These calculated values have been blurred a little, so none is exact.

For reference, the approximate HSE06 + SOC ΔEc (In₀.₅₆₂₅Ga₀.₄₃₇₅As relative to In₀.₄₃₇₅Al₀.₅₆₂₅As) for the Al₀.₅₆₂₅In₀.₄₃₇₅As–Ga₀.₄₃₇₅In₀.₅₆₂₅As heterointerface, pseudomorphic on InP(110) is about -0.87 eV.
With approximate r2SCAN meta-GGA, the energy of segregation to the interface from within AlN for a substitutional In impurity (Al or Ga site) at the AlN/GaN(0001) interface (impurity sheet density 2.85×10¹⁴ cm⁻²) is about 0.02 eV.
For the electron barrier height of a film of cubic LaTe(100) on cubic Cu₃NbS₄(110) (remark: this method failed a lab check: a barrier's change between two metals on one substrate), approximate r2SCAN+rVV10 with HSE06 band edges yields about 0.7 eV.
The approximate HSE06 hybrid DFT metastable double donor level (2+/+) below Ec for S_O–Y_Hf in m-hafnia (remark: a level of S_O–Y_Hf may be missing) is about 4.37 eV.
For orthorhombic SiSe₂(010) with a defect chalcopyrite ZnIn₂Te₄(100) overlayer, the approximate r2SCAN+rVV10 W_sep is about 0.3 J/m^2.
Within approximate r2SCAN meta-GGA, the metastable acceptor level (0/−) above Ev for Ga on Zr's site next to Y on Zr's site in monoclinic ZrO2 (P21/c) (remark: the host may rearrange around Ga_Zr–Y_Zr(0)) comes to 0.8 eV.
For Al0.1875Ga0.8125As0.4375P0.5625/GaAs on GaAs(001), the ΔEv (Al₀.₁₈₇₅Ga₀.₈₁₂₅As₀.₄₃₇₅P₀.₅₆₂₅ relative to GaAs) expected from approximate HSE06 + SOC is about -0.33 eV.
The acceptor level (0/−) above Ev for Ga on Zr's site next to Nb on Zr's site in monoclinic ZrO2 (P21/c), according to approximate HSE06 hybrid DFT, is about 4.1 eV.
The approximate HSE06 hybrid DFT value of the pair binding energy for neutral pair from neutral constituents (positive = bound) for In_Sn–In_Sn in tetragonal rutile stannic oxide is -0.26 eV.
With exchange and correlation described by approximate r2SCAN+rVV10 with HSE06 band edges, the hole barrier height for a film of hexagonal Zn(0001) on hexagonal Si₃N₄(0001) (remark: this method failed a lab check: a barrier's change between two metals on one substrate) is about 2.5 eV.
Estimated pair binding energy for Fermi level at the valence band maximum (positive = bound) for B_Si–V_N in sinoite (disilicon dinitride oxide) (remark: B_Si–v_N(+2) can rearrange into a lower defect; B_Si–v_N can rearrange into a lower defect; v_N(+3) can rearrange into a lower defect; v_N can rearrange into a lower defect) (approximate HSE06 hybrid DFT): about 2.9 eV.
Turning to Cl migration by the vacancy mechanism in GeO2 (P42/mnm, rutile, on O's site, paired with a vacancy of O, charge +3) (remark: The guest and the vacancy have formal charges of one sign, so they may repel, and be kept together only by the definition), the approximate r2SCAN meta-GGA barrier to long-range migration in three dimensions amounts to about 1.78 eV.
